Machine-learning estimates, not calculations

formula & symmetry & case & theory & remark & result \\
\hline
rock-salt MgO & - & B_Mg-Y_Mg complex & ML-predicted HSE06 & shallow levels aren't counted & charge transition level (0/-1) below the conduction band minimum 0.57 eV \\
polar orthorhombic HfO2 & - & first-neighbour pair formed by the B-on-Hf substitution and one W atom in place of a host Hf atom & ML-estimated HSE06 & shallow levels aren't counted & ε(+3/+2) measured down from the conduction band edge 5.57 eV \\
cubic Y2O3 & Ia-3 & N-on-O substitution and substitutional N on the O site on neighbouring sites & ML-HSE06 & shallow levels aren't counted & thermodynamic charge transition level (+4/+3) from the valence band 0.94 eV \\
TaC & Fm-3m & H migration by the vacancy mechanism, rock-salt, on C's site, paired with a vacancy of C & estimated r2SCAN & - & migration barrier 2.29 eV \\
4H-SiC & - & P on Si's site next to Ta on Si's site & ML-predicted HSE06 & shallow levels aren't counted & (+1/0) level measured from the valence band maximum 2.41 eV \\
BeO & P63mc & interstitial Ga diffusion, wurtzite, charge +3 & estimated HSE06 & - & rate-limiting migration barrier 1.41 eV \\
diamond cubic Si & Fd-3m & nearest-neighbor pair of interstitial lithium and bismuth at a silicon site & ML-estimated HSE06 & - & binding energy of the complex formed via Bi_Si(0) + Li_i(+1) → Bi_Si–Li_i(+1) -0.03 eV \\
m-ZrO2 & - & nearest-neighbor pair of an extra, interstitial Be atom and a Si atom occupying a Zr site & estimated HSE06 & shallow levels aren't counted & ε(+2/0) above the valence band maximum 3.95 eV \\
rutile SnO2 & P42/mnm & Br on O's site next to a vacancy of Sn & ML-predicted HSE06 & - & neutral binding energy 4.42 eV \\
monoclinic Ga2O3 & - & Y at a site normally held by Ga and the Sb-on-Ga substitution on neighbouring sites & ML-predicted HSE06 & - & fixed-charge binding energy for Sb_Ga(+2) + Y_Ga(0) → Sb_Ga–Y_Ga(+2) 0.04 eV \\
InGaZnO4 & P2/m & 1NN complex of one Mg atom in place of a host In atom with the As_O substitutional defect, an ordered alloy & ML-HSE06 & shallow levels aren't counted & (-1/-2) level measured from the valence band maximum 2.75 eV \\
Ru & P63/mmc & oxygen migration by the vacancy mechanism, hcp, on Ru's site, paired with a vacancy of Ru & estimated r2SCAN & - & rate-limiting migration barrier 1.68 eV \\
tetragonal SrTiO3 & - & interstitial Mo carrying total charge +4 & ML-r2SCAN & - & long-range migration barrier 2.54 eV \\
rhombohedral LaAlO3 & R-3c & nearest-neighbor pair of substitutional Sr on the La sublattice and substitutional Ga on the La sublattice & ML-HSE06 & - & fixed-charge binding energy for Ga_La(-2) + Sr_La(-1) → Ga_La–Sr_La(-3) -0.19 eV \\
Al2O3 & R-3c & interstitially diffusing Ge in charge state +2, corundum & estimated HSE06 & - & migration barrier 2.46 eV \\
rutile GeO2 & - & La on the Ge sublattice directly beside the Cr_i defect & estimated HSE06 & - & binding energy (positive if they attract) (La_Ge(-1) + Cr_i(+2) → La_Ge–Cr_i(+1)) 1.26 eV \\